Surrogate-model predictions

{"formula": "Mo3Te4(01-12) [R-3]/AuSn(10-11) [P6_3/mmc]", "xc": "ML-estimated r2SCAN+rVV10", "work of separation W_sep [J/m2]": 0.75}